Surrogate-model predictions

TiO2, Cr in interstitial configuration carrying total charge +4, anatase / ML-HSE06 / long-range migration barrier 1.39 eV
BN [F-43m], Mg_B-W_B complex / surrogate HSE06 (remark: shallow levels aren't counted) / +1/0 thermodynamic level (from VBM) 3.18 eV
HfZrO4 [Pc], Ca_Zr-V_Hf pair, an ordered alloy / ML-HSE06 / neutral binding energy 1.41 eV
zinc-blende GaAs [F-43m], complex of the Ga_As substitutional defect and La occupying one Ga site at nearest-neighbour separation / ML-estimated HSE06 (remark: shallow levels aren't counted) / +1/0 charge-state transition energy above the VBM 0.22 eV
hexagonal GaN, Hf on the Ga sublattice as a nearest neighbour of substitutional Al on the Ga site / estimated HSE06 / binding energy of the neutral pair 0.02 eV
SiGe, ordered as zinc blende (the real alloy is random), nearest-neighbour configuration of an empty Si lattice site and the H-on-Ge substitution / ML-HSE06 (remark: shallow levels aren't counted) / position of the +1/0 level above the VBM 0.04 eV
α-quartz SiO2, C_O-O_i pair / ML-HSE06 / binding energy (positive if they attract) (C_O(0) + O_i(0) → C_O–O_i(0)) 4.55 eV
4H-silicon carbide, native C interstitial adjacent to a vanadium atom occupying a C lattice site / surrogate HSE06 / E_bind ((vanadium_C-Cᵢ) (q = +3) from vanadium_C (q = +1) + Cᵢ (q = +2), > 0 is attractive) 0.63 eV